Approximate values from a learned model for possibly hypothetical materials:

AlFe$_2$O$_4$ in R3, rhombohedral, V$_\text{O}^{×}$, O-rich
functional: ML-r2SCAN+U
defect formation energy: 4.9 eV